Values estimated by a neural network for possibly hypothetical materials (not calculations):

Q: What does ML-DFT-HSE06 give for the (101) face of tetragonal LiScCl<sub>4</sub> (space group I4<sub>1</sub>/a, no. 88) (from the bulk band edges)?
A: The VBM depth below vacuum is 8.79 eV.

Task: estimate the ML-DFT-r2SCAN result for BiZnO3 (space group R3).
Answer: ε(0) 29.3

Task: estimate the ML-r2SCAN with HSE06's shift result for AlBON glass (42.7 at.% Al, 2.7 at.% B, 27.3 at.% O and 27.3 at.% N) (remark: a learned potential made the glass; this method failed a lab check).
Answer: predicted Tauc optical gap 4.28 eV

Q: What does ML-r2SCAN+U give for hexagonal Pb<sub>3</sub>(BS<sub>3</sub>)F<sub>3</sub> (space group P6<sub>3</sub>/m, no. 176) (at 300 kelvin)?
A: The κ<sub>lat</sub> without phonon-isotope scattering is 0.74 W/(m K).